ML estimates for possibly hypothetical materials (not first-principles results).

[ML-r2SCAN] MoNiGe(210) surface in Pnma: r2SCAN-calculated adsorption energy E_ads for OOH = 2.74 eV